Within ML-r²SCAN, the (10-11) surface of Rh8Ga [R-3] is found to have a specific surface energy of 2.34 J/m2.
Within ML-r2SCAN+U, Mg7V4NiO12 [C2/c] is found to have a bulk elastic modulus of 175 GPa.
Within ML-r2SCAN+rVV10 with HSE06 band edges, a Fm-3m Al(110)/I-42d AgAlS<sub>2</sub>(101) stack (remark: this method failed a lab check) is found to have an E<sub>c</sub> − E<sub>F</sub> at the interface of 1.32 eV.
an orthorhombic B1 Cs1 O4 Si1(110) slab [Pna2<sub>1</sub>] (from the bulk band edges) was studied in ML-r²SCAN, where its ionization energy equals 5.93 eV.